Calculated results with some random noise added

We ran approximate r²SCAN on tin interstitial migration in bixbyite In2O3 (space group Ia-3, cubic) (+4 charge state) (remark: In r2SCAN a form with the displaced host atom further from the guest, or the host further rearranged, lies up to 0.9 eV below the lowest compact form; The r2SCAN search in 320 sites also met a path whose top is at only about 1.4 eV; The lowest form's or the saddle's largest moves, in the smaller cell and then in HSE06, add up to over 0.8 Å, so HSE06's value is less sure) and found that its 3D migration energy barrier E_m is 1.55 eV.

We ran approximate HSE on magnesium interstitial migration in 4H-SiC (space group P63mc, hexagonal) (+2 charge state) and found that its E_mig within the (0 0 1) plane is 2.81 eV.

We ran approximate HSE on the (Cl_O–Cl_O) defect complex in cuprite (Cu2O) and found that its binding energy for Cl_O• + Cl_O• ⇌ (Cl_O–Cl_O)•• (positive means attraction) is -0.12 eV.

When the (Ga_Ti–Mg_Ti) defect complex in rutile TiO2 is calculated with approximate HSE (remark: sensitive to the host's soft mode; the host may rearrange around Ga_Ti–Mg_Ti(+2)), the binding energy for Fermi level at the host's own trapped hole's level (positive means attraction) is 0.48 eV.

When hafnium interstitial migration in ordered zincblende In0.5Ga0.5As (space group P-4m2, tetragonal) (+2 charge state) is calculated with approximate r²SCAN, the E_mig within the (0 0 1) plane is 0.62 eV.

When the (Sn_In–V_In) defect complex in InGaZnO4 (space group P2/m, monoclinic) (modeled as an ordered alloy) is calculated with approximate HSE, the binding energy for Sn_In• + V_In′′ ⇌ (Sn_In–V_In)′ (positive means attraction) is 0.98 eV.

We ran approximate HSE on the (Nb_Zr–F_i) defect complex in baddeleyite (ZrO2) (remark: Nb_Zr–F_i can rearrange into a lower defect) and found that its charge-state transition level (1−/2−) referenced to the VBM is 3.96 eV.

We ran approximate HSE on the (Ta_Hf–V_Zr) defect complex in ordered Hf0.5Zr0.5O2 (space group Pc, monoclinic) (modeled as an ordered alloy) (remark: the host may rearrange around Ta_Hf–v_Zr(0); Ta_Hf–v_Zr can rearrange into a lower defect) and found that its charge-state transition level (0/1−) referenced to the VBM is 1.88 eV.